Estimates for ideal, clean interfaces

orthorhombic HfTe5(010) deposited on cubic SrF2(111) was studied in surrogate r2SCAN+rVV10 (remark: this method failed a lab check: work of separation), where its separation work equals 0.19 J m⁻². Within surrogate r2SCAN+rVV10, Pm-3m HoTl(110) on R-3m KLaO2(0001) (remark: this method failed a lab check: work of separation) is found to have a separation work of 0.37 J m⁻². hexagonal Co(10-10) deposited on rhombohedral RbErS2(10-14) was studied in surrogate r2SCAN+rVV10 (remark: this method failed a lab check: work of separation), where its separation work equals 1.37 J m⁻². Within surrogate r2SCAN+rVV10, cubic ScSb(100) deposited on hexagonal YCu5(10-10) is found to have a separation work of 1.7 J m⁻². Within surrogate r2SCAN+rVV10, hexagonal Ti5Si3(10-10) deposited on cubic ErSb(100) is found to have a separation work of 2.34 J m⁻². cubic LuMg(110) deposited on cubic TiPtGe(110) was studied in surrogate r2SCAN+rVV10 (remark: this method failed a lab check: work of separation), where its separation work equals 3.15 J m⁻². Within surrogate r2SCAN+rVV10, F-43m NiMnSb(111) on P21/m ZrTe3(10-1) is found to have a separation work of 1.92 J m⁻². Within surrogate r2SCAN+rVV10, P63/mmc NiAs(10-10) on Pnna GeAsSe(001) (remark: this method failed a lab check: work of separation) is found to have a separation work of 0.29 J m⁻². rhombohedral InBO3(10-11) deposited on orthorhombic Ca2SiO4(010) was studied in surrogate r2SCAN+rVV10, where its separation work equals 2.11 J m⁻². C40 NbGe2(10-10) deposited on fluorite-type NiSi2(111) was studied in surrogate r2SCAN+rVV10, where its separation work equals 2.38 J m⁻². rock-salt ThSe(100) deposited on hexagonal Ru(0001) was studied in surrogate r2SCAN+rVV10, where its separation work equals 2.8 J m⁻². Within surrogate r2SCAN+rVV10, hexagonal NbSi2(0001) deposited on rhombohedral TlErS2(0001) (remark: this method failed a lab check: work of separation) is found to have a separation work of 0.56 J m⁻².